Estimates from a network trained on simulations for known or invented materials.

ML-r²SCAN+D3 predicts that amorphous Te0.72As0.12Se0.11Sb0.05 (remark: a learned potential made the glass) has an estimated gap without tail states of 0.9 eV.